Output of a DFT surrogate for real and hypothetical materials

crystal  theory  remark  threshold voltage shift ΔV_th [V]
amorphous SiO2/HfO2 with an oxide layer of 75% Gd and 25% Li  ML-r2SCAN meta-GGA  a learned potential made the glass; this method failed a lab check; the HfO2 is largely crystalline  -0.616
stack with a mixed oxide of sodium (75%) and mercury (25%) between amorphous SiO2 and amorphous HfO2  ML-r2SCAN meta-GGA  a learned potential made the glass; this method failed a lab check; the HfO2 is largely crystalline  -1.532
stack with a mixed oxide of tungsten (75%) and samarium (25%) between amorphous SiO2 and amorphous HfO2  ML-r2SCAN meta-GGA  a learned potential made the glass; this method failed a lab check; the HfO2 is largely crystalline  -0.257
stack with a mixed oxide of europium (75%) and gallium (25%) between amorphous SiO2 and amorphous HfO2  ML-r2SCAN meta-GGA  a learned potential made the glass; this method failed a lab check; the HfO2 is largely crystalline  -0.326